# A fitted model's guesses for known or invented materials (not simulated directly)

- Rb6CoPo3SeCl19 [C2/m]: ML-r²SCAN+SOC k-linear conduction-band spin-splitting coefficient 0.0000 eV Å